Properties predicted by machine learning for real and hypothetical materials (not simulated directly)

Crystal & Symmetry & Case & Functional & Remark & Transition level above valence band (0/-1) [eV] \\
\hline
Ag₆Al₂Sr₃Ba₃Se₁₂ & Cc & F_Sr & ML-r²SCAN+rVV10 with HSE06 band edges & further charges may be stable & 0.11 \\
Ca3WO6 & R-3 & Li on Ca's site & ML-HSE & further charges may be stable & 1.21 \\
InGaTe3 & Cc & Te vacancy & ML-HSE & further charges may be stable & 1.20 \\
Hg₃ZnTe₄ (mercury zinc telluride) & R3̄ & In_Zn & ML-HSE & further charges may be stable & 0.80 \\
copper metastannate & R3̄c & Sn_Cu & ML-DD-RSH-CAM & further charges may be stable & 4.31 \\
C₃H₄BN₂Cl₃ & P1̄ & Va_H & ML-r²SCAN+rVV10 with HSE06 band edges & further charges may be stable & 2.62 \\
SrIn2S4 & Fddd & Zn on In's site & ML-r²SCAN+rVV10 with HSE06 band edges & further charges may be stable & 0.79 \\
Ag₃NbS₄ (silver niobium sulfide) & P4̄3m & F_S & ML-HSE & further charges may be stable & 2.07 \\
MoLaBO₆ & P2₁/c & Ba_La & ML-PBE0 & further charges may be stable & 1.36 \\
Ca₃AlN₃ (calcium aluminum nitride) & Pna2₁ & Va_Ca & ML-HSE & further charges may be stable & 0.59 \\
ZnBeTe₂ (zinc beryllium telluride) & Pmn2₁ & Ag_Zn & ML-HSE & further charges may be stable & 0.09 \\
strontium magnesium tetrafluoride & Cmc2₁ & O_F & ML-HSE & further charges may be stable & 4.29 \\
Bi₂Re₃Nb₃Ba₃O₂₄ & Pm & Zn_Re & ML-HSE & further charges may be stable & 1.45 \\
GeSe₂O₆ & P2₁/c & Co_Ge & ML-r²SCAN with HSE06 band edges & further charges may be stable & 2.23 \\
Ag₂InAlSe₄ (silver indium aluminum selenide) & I4̄ & Ru_In & ML-DD-RSH-CAM & further charges may be stable & 1.63 \\
MgCu₂GeSe₂S₂ & Pmn2₁ & Li_Mg & ML-r²SCAN with HSE06 band edges & further charges may be stable & 0.07 \\
Ba3TiS5 & I4/mcm & Al on Ti's site & ML-r²SCAN+rVV10 with HSE06 band edges & further charges may be stable & 0.21 \\
Ge₂SiS₄ & P2₁/c & N_Si & ML-r²SCAN+rVV10 with HSE06 band edges & further charges may be stable & 1.19 \\
RbCu₂VS₄ (rubidium copper vanadium sulfide) & Ama2 & Au_S & ML-HSE & further charges may be stable & 1.32 \\
SrLa₂Al₂O₇ (strontium lanthanum aluminum oxide) & I4/mmm & P_O & ML-HSE & further charges may be stable & 2.57 \\
Mg7Si2Sb2 & Fmm2 & Sb vacancy & ML-HSE & further charges may be stable & 0.90 \\
CdSiSb2 & I-42d & Cd on Sb's site & ML-HSE & further charges may be stable & 0.47 \\
magnesium carbodiimide & R3̄m & Tb_Mg & ML-r²SCAN with HSE06 band edges & further charges may be stable; 4f levels left out & 4.13 \\
Cu2ZnSiTe4 & I-42m & Al on Si's site & ML-r²SCAN+rVV10 with HSE06 band edges & further charges may be stable & 0.03 \\
Cs2PtCl6 & Fm-3m & interstitial Pt & ML-r²SCAN+rVV10 with HSE06 band edges & further charges may be stable & 2.73 \\
CuSiBO4 & I-4 & Pa on Cu's site & ML-r²SCAN with HSE06 band edges & further charges may be stable & 3.43 \\
silver metagermanate & P2₁2₁2₁ & In_Ge & ML-HSE & further charges may be stable & 0.43 \\
BaPt₂S₄ (barium platinum sulfide) & P2₁/m & F_S & ML-HSE & further charges may be stable & 0.99 \\
Mg₃SeS₂ & Immm & Cl_S & ML-r²SCAN with HSE06 band edges & further charges may be stable & 3.42 \\
BaGeO3 & C2/c & Cl on Ge's site & ML-r²SCAN with HSE06 band edges & further charges may be stable & 2.62 \\
Mg3ZnO4 & P4/mmm & O vacancy & ML-DD-RSH-CAM & further charges may be stable & 6.08 \\
Be₉Li₂Si₅As₈ & I4̄2d & Pr_Li & ML-r²SCAN with HSE06 band edges & further charges may be stable; 4f levels left out & 1.31 \\